Surrogate-model predictions

estimated r2SCAN+rVV10 run on GaGeTe (0001) [R-3m] deposited on SnF4 (001) [I4/mmm] finished: work of separation = 0.2 J/m²
estimated r2SCAN+rVV10 run on SmRh (110) [Pm-3m] deposited on YB2 (10-11) [P6/mmm] finished: work of separation = 2.7 J/m²
estimated r2SCAN+rVV10 run on Ta2N (0001) [P-31m] deposited on ZrSe2 (0001) [P-3m1] (remark: this method failed a lab check: work of separation) finished: work of separation = 2 J/m²
estimated r2SCAN+rVV10 run on Pm-3m MgAu(110) on P63mc BeO(11-20) (remark: this method failed a lab check: work of separation) finished: work of separation = 0.6 J/m²
estimated r2SCAN+rVV10 run on TaAs (101) [I4_1md] deposited on CaSO4 (001) [Cmcm] (remark: this method failed a lab check: work of separation) finished: work of separation = 0.3 J/m²
estimated r2SCAN+rVV10 run on Cmce Bi2TeO6(010) on F-43m ZnS(100) finished: work of separation = 1.6 J/m²
estimated r2SCAN+rVV10 run on InSe (0001) [P-6m2] deposited on Rb2PtCl6 (100) [Fm-3m] finished: work of separation = 0.1 J/m²
estimated r2SCAN+rVV10 run on NdCd (110) [Pm-3m] deposited on Ni3P (110) [I-4] finished: work of separation = 2.7 J/m²
estimated r2SCAN+rVV10 run on MnAl (001) [P4/mmm] deposited on ZrTe (11-20) [P-6m2] finished: work of separation = 2.3 J/m²
estimated r2SCAN+rVV10 run on R-3m NaTlO2(10-14) on F-43m GaAs(110) finished: work of separation = 0.5 J/m²
estimated r2SCAN+rVV10 run on TiGa3 (101) [I4/mmm] deposited on SnS2 (0001) [P-3m1] (remark: this method failed a lab check: work of separation) finished: work of separation = 1.7 J/m²
estimated r2SCAN+rVV10 run on Li (110) [Im-3m] deposited on Ru7B3 (0001) [P6_3mc] finished: work of separation = 3.1 J/m²
estimated r2SCAN+rVV10 run on TiSi2 (010) [Cmcm] deposited on K2MgH4 (001) [I4/mmm] (remark: this method failed a lab check: work of separation) finished: work of separation = 0.6 J/m²
estimated r2SCAN+rVV10 run on Fm-3m Co(111) on P-3m1 MgCl2(0001) (remark: this method failed a lab check: work of separation) finished: work of separation = 0.3 J/m²
estimated r2SCAN+rVV10 run on ThRh3 (110) [Pm-3m] deposited on NbPd3 (001) [I4/mmm] finished: work of separation = 5 J/m²
estimated r2SCAN+rVV10 run on Pm-3m Po(100) on Pca21 HfO2(110) (remark: this method failed a lab check: work of separation) finished: work of separation = 0.6 J/m²